Machine-learning estimates for possibly hypothetical materials:

With ML-r2SCAN with HSE06 band edges, we obtain for Nb₃Te on top of InGaP₂ (001) (remark: this method failed a lab check) an electron Schottky barrier of 0.80 eV.